Estimates, from a fitted model

Columns: ML-estimated band gap E_g [electronvolts]; ML-estimated modulus of elasticity [GPa]; ML-estimated thermal conductivity [W/(m K)]; ML-estimated volume per atom [Å³]; ML-estimated melting temperature [kelvin]
ordered Zn₀.₅Hg₀.₅O 2.4, 60, 4.12, 13.68, 1163
Rb₂HC₃N₃O₃ 5.6, 17, 1.09, 15.80, 531
Tl₂CdSn₀.₉₅Ge₀.₀₅Te₄ 0.64, 29, 0.418, 32.1, 905
Bi₄Cl₀.₉₂N₀.₀₈I₃O₄ 1.8, 50, 0.83, 23.2, 908
CsPS6 2.9, 17, 0.97, 27.4, 673
Tm(IO₃)₃ 4.1, 58, 1.13, 14.95, 873
Lu₀.₃Pr₀.₇PO₄ 7.5, 140, 3.23, 12.30, 1741
Sr₁.₉₉Ca₀.₀₁NiWO₆ 3.2, 170, 2.97, 12.22, 2208
SrCs₂SnO₃.₆Te₀.₄ 2.6, 52, 0.89, 23.3, 1411
Sn₃Ag₁₂Te₄Bi₄Se₁₄ 0.59, 35, 0.240, 26.5, 883
RbCuAsO₄ 2.5, 54, 2.46, 15.88, 1112
Ba₂Au₀.₈₅Mn₀.₁₅Sb 0.59, 45, 0.82, 35.8, 1314
Sr₂Zn₀.₁₆Ni₀.₈₄TeO₆ (space group #12) 3.9, 130, 2.57, 12.35, 1835
AlGaCoTe4 (space group I-4) 1.2, 51, 2.30, 28.5, 1128
Tl₁₀Si₃Ag₆S₁₄ 2.0, 27, 0.304, 24.5, 809
Ag₂Hg₇Br₆N₈ 2.3, 29, 0.73, 22.9, 609
Ba₀.₉₂Mg₀.₀₈Al₂Te₄ 2.4, 37, 0.98, 34.4, 1328
CaY₂S₄ 3.0, 80, 2.43, 23.4, 1908
Ge₀.₉C₀.₁O₂ 5.1, 80, 6.6, 12.76, 1218
Sb₁.₉Bi₀.₁SeSI₂ 1.6, 26, 0.65, 30.6, 695
Zn2B2S5 3.6, 66, 3.10, 18.09, 1047
Ga₂SSe₂ 2.5, 58, 1.93, 23.9, 1264
Ba₆Zr₃In₄Se₃O₁₅ 2.7, 140, 2.66, 17.19, 1949
Sn₀.₂Pb₀.₈Cl₂ 4.0, 27, 0.483, 26.4, 680